Surrogate-model predictions

zinc-blende ZnSe [F-43m], Ba on Zn's site next to interstitial Co by ML-estimated HSE06 -> Eb (Ba_Zn⁰ + Co_i⁺² → (Ba_Zn-Co_i)⁺², positive if bound) 0.11 eV
C-type yttrium sesquioxide, Fe-Zr pair (Fe_Y–Zr_Y) by estimated HSE06 -> Eb (Fe_Y⁰ + Zr_Y⁺¹ → (Fe_Y-Zr_Y)⁺¹, positive if bound) 0.13 eV
hexagonal lanthanum sesquioxide, As-N pair (As_La–N_O) by ML-predicted HSE06 -> Eb (Fermi level at the conduction band minimum, positive if bound) -0.18 eV
germanium-I, Te-N pair (Te_Ge–N_i) by ML-predicted HSE06 -> Eb (Te_Ge⁺² + N_i⁻¹ → (Te_Ge-N_i)⁺¹, positive if bound) 1.09 eV